Approximate values: calculated results with some random noise added.

What does approximate r2SCAN give for the activation energy of diffusion of Zn migration by the vacancy mechanism in Ir (Fm-3m, fcc, on Ir's site, paired with a vacancy of Ir)? 3.9 eV.
When titanium-vacancy-assisted migration of titanium-site manganese in hcp titanium is treated with approximate r2SCAN, the activation energy of diffusion is 3.0 eV.
The entry for ruthenium-vacancy-assisted migration of ruthenium-site indium in ruthenium records the approximate r2SCAN activation energy of diffusion as 5.22 eV.
Turning to cobalt-vacancy-assisted migration of cobalt-site gold in hcp cobalt, the approximate r2SCAN activation energy of diffusion amounts to 2.03 eV.
For tungsten-vacancy-assisted migration of tungsten-site germanium in tungsten, the approximate r2SCAN activation energy of diffusion is 4.87 eV.
If you need the activation energy of diffusion for rhodium-vacancy-assisted migration of rhodium-site germanium in rhodium, approximate r2SCAN gives 3.4 eV.
If you need the activation energy of diffusion for aluminum-vacancy-assisted migration of aluminum-site magnesium in aluminum, approximate r2SCAN gives about 0.90 eV.
System: platinum-vacancy-assisted migration of platinum-site palladium in platinum; functional: approximate r2SCAN; activation energy of diffusion: about 1.61 eV.
Within approximate r2SCAN, the activation energy of diffusion for rhodium-vacancy-assisted migration of rhodium-site silicon in rhodium comes to 3.09 eV.
Turning to niobium-vacancy-assisted migration of niobium-site magnesium in niobium, the approximate r2SCAN activation energy of diffusion amounts to 3.20 eV.
The entry for aluminum-vacancy-assisted migration of aluminum-site indium in aluminum records the approximate r2SCAN activation energy of diffusion as 1.24 eV.
In the approximate r2SCAN description of In migration by the vacancy mechanism in Co (P63/mmc, hcp, on Co's site, paired with a vacancy of Co), the activation energy of diffusion is about 2.51 eV.
This section concerns rhodium-vacancy-assisted migration of rhodium-site gold in rhodium, whose activation energy of diffusion in approximate r2SCAN is about 3.4 eV.
